Formula, Space group, Method, Vibrational free energy at 600 K [meV atom⁻¹]
triclinic ScGeO₂(BO₃), #2, ML-r²SCAN, 12
rhombohedral K₃Sc₃SnSe₈, #166, ML-r²SCAN, -182
GdTa7O19, P-6c2, ML-r²SCAN, -45
C18H9BO3, C2/c, ML-r²SCAN, 141
schafarzikite-type MgSb₂O₄, -, ML-r²SCAN+U, -64
tetragonal Al₂GeO, #115, ML-r²SCAN, -82
tetragonal Sr₂Ca₂As₂O, #139, ML-r²SCAN+rVV10, -155
rhombohedral In₇Si₄As₃P₆, #146, ML-r²SCAN+rVV10, -131
Ni21ScB20, P1, ML-r²SCAN, -34
HgBeTe2, Pna21, ML-r²SCAN+rVV10, -190
monoclinic Sc₂CuSi₂, #12, ML-r²SCAN, -101
K2NaLaYF9, Fm-3m, ML-r²SCAN, -136
cubic Na₆Mg₂(CO₃)₄(SO₄), #203, ML-r²SCAN, -11
La6Co23, Fm-3m, ML-r²SCAN, -167
trigonal PtHfTeSe₆, #163, ML-r²SCAN+rVV10, -193
monoclinic LaSb₃S₆, #11, ML-r²SCAN, -166